Surrogate-model predictions for known or invented materials.

* orthorhombic Mn7NbO8(TaO4) (Imma): ML-r2SCAN+U shear modulus 47.3 GPa
* tetragonal MgCo2NiC (P4/mmm): ML-r2SCAN plasma frequency ωp 1.65 eV
* orthorhombic LaAgGa2 (Cmcm): ML-r2SCAN enthalpy of formation -0.55 eV per atom
* Zr5Sb4 (P63/mcm), (11-22) surface: ML-r2SCAN γ_surf 1.04 J/m²